largely disordered NbPt in contact with a-ZrO₂ by ML-r²SCAN (remark: a learned potential made the glass; this method failed a lab check) → effective work function 4.0 eV
MoW in contact with a-ZrO₂, with 4.5 interfacial O atoms per nm² by ML-r²SCAN (remark: a learned potential made the glass; this method failed a lab check) → effective work function 4.2 eV
La₃Si in contact with a-SiO₂ by ML-r²SCAN (remark: a learned potential made the glass; this method failed a lab check) → effective work function 3.1 eV
crystalline W₃Mo in contact with a-HfSiO₄ by ML-r²SCAN (remark: a learned potential made the glass; this method failed a lab check) → effective work function 4.3 eV